These notes report only estimates from a machine-learned model of what the named methods would give, not calculations or measurements. Some random noise has been added.

Modelling Ge (Fd-3m) containing one Ag atom in an interstitial position attached to a dopant-vacancy complex of composition Sb3V (remark: all defects neutral) with ML-predicted HSE06, one finds that the stepwise interstitial binding energy is about 2.51 eV.
Result for the interface between Ti(0001) and AlF3(10-10) (rhombohedral trifluoride structure) containing F at 4.2 atoms per nm² (remark: this method failed a lab check: a work of adhesion's change between two substrates), ML-predicted r2SCAN+rVV10 level, relaxed interfacial work of separation: 1.31 J/m².
Our ML-predicted HSE06 estimate of the total neutral-cluster binding energy for a vacancy decorated with three Bi and one Ga on adjacent substitutional sites in germanium is 5.41 eV.
For the vanadium interstitial at the boundary between Si(001) and a film of NiGa (remark: an idealized interface), ML-predicted r2SCAN gives the interface segregation energy (referenced to the dopant inside the semiconductor, negative if the best interface site attracts it) as -1.3 eV.
Applied to a defect pair in Ge with substitutional La on the Ge site next to a single Al atom replacing Ge, ML-predicted HSE06 gives the pair stabilization energy (energy saved by combining two neutral defects into a neutral complex) as 0.8 eV.
For a single Cr interstitial at the interface of Ge(110) with an overlayer of Y3Si5 (AlB2 type with ordered vacancies) (remark: an idealized interface), we find the ML-predicted r2SCAN segregation energy (energy change on moving the dopant from inside the semiconductor to its most stable interface site) to be about -2.4 eV.
For the neutral-pair binding energy (positive when the pair is more stable than its separate neutral parts) of a defect pair in Ge with interstitial Ag next to substitutional P on the Ge site, ML-predicted HSE06 yields 0.4 eV.
Result for Bi substituting for Si located at the Si(111)/RhGa boundary (remark: an idealized interface), ML-predicted r2SCAN level, dopant segregation energy (positive if the dopant prefers the semiconductor interior to every interface site): -1.63 eV.
